Estimated by a model fitted to DFT

ML-r2SCAN+rVV10 run on M'-GdTaO₄ (001)/pyrochlore La₂Sn₂O₇ (100) stack finished: interfacial work of separation = 1.5 J m-2
ML-r2SCAN+rVV10 run on I-43d Bi4Ge3O12(100) on Fm-3m SrTe(100) finished: interfacial work of separation = 0.9 J m-2
ML-r2SCAN+rVV10 run on tetragonal CuAl₂ (101)/4H SiC (101̄0) stack (remark: this method failed a lab check: work of separation) finished: interfacial work of separation = 2.8 J m-2
ML-r2SCAN+rVV10 run on CsCl-type TbZn (111)/cubic FeNi₃ (111) stack finished: interfacial work of separation = 3.4 J m-2
ML-r2SCAN+rVV10 run on Ir (001)/TaN (101̄0) (tungsten carbide type) (remark: this method has passed no lab check, and failed one on pairs that react) finished: interfacial work of separation = 3.2 J m-2
ML-r2SCAN+rVV10 run on tetragonal Zr₃GeO₈ (001)/hexagonal BN (0001) stack finished: interfacial work of separation = 0.4 J m-2
ML-r2SCAN+rVV10 run on CuPd(110) on RuB2(210) (ruthenium diboride structure) (remark: this method has passed no lab check, and failed one on pairs that react) finished: interfacial work of separation = 3.4 J m-2
ML-r2SCAN+rVV10 run on tetragonal BaNb₄O₆ (100)/orthorhombic SrHfO₃ (010) stack (remark: this method failed a lab check: work of separation) finished: interfacial work of separation = 3 J m-2